Within ML-r²SCAN with spin–orbit coupling, RbPaTl₃Cu₄Br₁₂ (P2₁/c) is found to have a valence-band spin-splitting energy of 0.0 meV.
C₂₃F₂₈NO₃P (P1) was studied in ML-r²SCAN with spin–orbit coupling, where its valence-band spin-splitting energy equals 0.0 meV.